Ag(001)/NbC(001)
functional: ML-r2SCAN+rVV10
remark: this method failed a lab check
interfacial work of separation: 1.61 J/m^2

Cu(001)/V-terminated SrVO3(001)
functional: ML-r2SCAN+rVV10
remark: this method failed a lab check
interfacial work of separation: 1.41 J/m^2

Cd(0001)/HfGeO4(001)
functional: ML-r2SCAN+rVV10
remark: this method failed a lab check
interfacial work of separation: 0.45 J/m^2

Al(001)/Ni2B(101)
functional: ML-r2SCAN+rVV10
remark: this method failed a lab check
interfacial work of separation: 3.94 J/m^2

Cu3Au(111) on Ta2Si(101) (CuAl2 structure)
functional: ML-r2SCAN+rVV10
remark: this method failed a lab check
interfacial work of separation: 3.52 J/m^2

Sc(0001) on Ta-ended TaB2(0001) (aluminium diboride structure)
functional: ML-r2SCAN+rVV10
remark: this method failed a lab check
interfacial work of separation: 3.97 J/m^2

Tl(0001) on Ta2O5(110) (B-type pentoxide structure)
functional: ML-r2SCAN+rVV10
remark: this method failed a lab check
interfacial work of separation: 0.62 J/m^2

CuPd(110)/ZrC(001)
functional: ML-r2SCAN+rVV10
remark: this method failed a lab check
interfacial work of separation: 2.80 J/m^2

Ag(111)/Ta3N5(110)
functional: ML-r2SCAN+rVV10
remark: this method failed a lab check
interfacial work of separation: 1.03 J/m^2

TiAl(101)/TaSi2(11−21)
functional: ML-r2SCAN+rVV10
remark: this method failed a lab check
interfacial work of separation: 3.62 J/m^2

Fe(110)/NaF(110)
functional: ML-r2SCAN+rVV10
remark: this method failed a lab check
interfacial work of separation: 0.76 J/m^2

NiAl(110)/SrMoO4(112)
functional: ML-r2SCAN+rVV10
remark: this method failed a lab check
interfacial work of separation: 0.71 J/m^2

Pb(111)/diamond-type C(001)
functional: ML-r2SCAN+rVV10
remark: this method failed a lab check
interfacial work of separation: 1.68 J/m^2

Os(0001) on C-ended Ti3AlC(001) (antiperovskite structure)
functional: ML-r2SCAN+rVV10
remark: this method failed a lab check
interfacial work of separation: 4.67 J/m^2

Ti(0001)/Hf-terminated HfB2(0001)
functional: ML-r2SCAN+rVV10
remark: this method failed a lab check
interfacial work of separation: 4.54 J/m^2

Mo(110)/B-terminated ReB2(0001)
functional: ML-r2SCAN+rVV10
remark: this method failed a lab check
interfacial work of separation: 4.77 J/m^2

Na(110)/MgTiO3(0001)
functional: ML-r2SCAN+rVV10
remark: this method failed a lab check
interfacial work of separation: 1.05 J/m^2

Ag(001)/SrMoO4(112)
functional: ML-r2SCAN+rVV10
remark: this method failed a lab check
interfacial work of separation: 0.59 J/m^2

Ir(001) on CaMoO4(001) (scheelite structure)
functional: ML-r2SCAN+rVV10
remark: this method failed a lab check
interfacial work of separation: 1.12 J/m^2

Sr(111)/NiGe(111)
functional: ML-r2SCAN+rVV10
remark: this method failed a lab check
interfacial work of separation: 2.11 J/m^2

Fe(110)/PtSi(011)
functional: ML-r2SCAN+rVV10
remark: this method failed a lab check
interfacial work of separation: 3.49 J/m^2

Mo(110)/YAlO3(010)
functional: ML-r2SCAN+rVV10
remark: this method failed a lab check
interfacial work of separation: 2.57 J/m^2

Os(0001)/LaGaO3(010)
functional: ML-r2SCAN+rVV10
remark: this method failed a lab check
interfacial work of separation: 2.32 J/m^2

Bi(0001) on CaTiO3(100) (orthorhombic perovskite structure)
functional: ML-r2SCAN+rVV10
remark: this method failed a lab check
interfacial work of separation: 0.35 J/m^2